Estimates for ideal, clean interfaces

{"compound": "film of orthorhombic PtGe(001) on cubic GaAs(110)", "method": "ML-estimated r2SCAN+rVV10", "remark": "this method failed a lab check: work of separation", "work of separation [J/m²]": 1.1}